To the reader: each result here is what a machine-learned model estimates the named functional would give, not a calculation or measurement. Some random noise has been added.

We consider a substitutional In atom at the CuTe (relaxed from COD 1526237)/Si(110) interface (remark: an idealized interface), for which the ML-predicted r2SCAN interfacial segregation energy is -1.9 eV.
The ML-predicted r2SCAN number for the solute segregation energy (energy with the dopant at its preferred interface site less that with it in the semiconductor) of a single As atom replacing Si at an interface site in the Li/Si(111) stack (remark: an idealized interface) is about -1.0 eV.
The ML-predicted HSE06 data give the binding energy (neutral pair relative to its separate neutral parts, positive if bound) for the Hf_Si substitutional defect in the first coordination shell of an extra Zn atom between lattice sites in SiGe, ordered as zinc blende (the real alloy is random) as 2.5 eV.
Within the ML-predicted HSE06 approximation, the association energy (energy released on pairing, with all species neutral) for interstitial Mo and interstitial Ta side by side in bixbyite Sc2O3 takes the value 0.30 eV.
Evaluating the work of adhesion (energy per area to part the interface into relaxed surfaces, leaving the impurity where the energy is lower) for the In(101)/HfSiO4(101) (zircon structure) stack with 0.35 ML of N between the layers (remark: this method failed a lab check: a work of adhesion's change between two substrates) with ML-predicted r2SCAN+rVV10 gives 1.7 J/m².
Going by ML-predicted HSE06, the pair dissociation energy (energy needed to split the neutral pair into isolated neutral defects) for the 1NN complex of the Ga_Si substitutional defect with one W atom in place of a host Ge atom in SiGe, ordered as zinc blende (the real alloy is random) should be -0.01 eV.
Next is Ge (Fd-3m) containing Sn at a site normally held by Ge and the Mn_i defect as nearest neighbours, where ML-predicted HSE06 puts the association energy (energy released on pairing, with all species neutral) at 0.5 eV.
The ML-predicted HSE06 functional places the association energy (energy released on pairing, with all species neutral) for Si with the Li interstitial sitting right next to the P_Si substitutional defect at 0.6 eV.
We report the ML-predicted HSE06 stepwise interstitial binding energy for interstitial Ti attached to a single Te4V defect in germanium (remark: all defects neutral) as 1.0 eV.
System: Sb at a site normally held by Si at the junction of Ru and Si(111) (remark: an idealized interface); functional: ML-predicted r2SCAN; minimum segregation energy (interface minus semiconductor interior, at the most favourable site): -0.8 eV.
The ML-predicted r2SCAN functional places the film-substrate work of separation (including relaxation, with the impurity remaining on the surface where it is more stable) for RuAl(110) on ruthenium diboride-type RuB2(210) with 0.83 ML of N where the two meet (remark: not checked against measurements) at 2.1 J/m2.
For the Ga_Si substitutional defect at the TiNi2Ga/Si(111) interface (remark: an idealized interface), the segregation energy (energy change on moving the dopant from inside the semiconductor to its most stable interface site) at the ML-predicted r2SCAN level of theory is -1.28 eV.
Applied to one Sn atom in place of a host Si atom at the interface between TaB2 and Si(110) (remark: an idealized interface), ML-predicted r2SCAN gives the interfacial dopant segregation energy as about -0.5 eV.
The entry for the Mo(110)/Mo2C(101) (ζ-Fe2N structure) boundary decorated with an amount of P equivalent to 1/3 ML (remark: this method has passed no lab check, and failed one on pairs that react) records the ML-predicted r2SCAN+rVV10 relaxed separation energy per unit area as 3.5 J/m2.
The ML-predicted HSE06 number for the complex binding energy (sum of the two neutral formation energies minus that of the neutral pair) of the Nb_i defect as a nearest neighbour of Pd on a host lattice site in Ge is 1.76 eV.
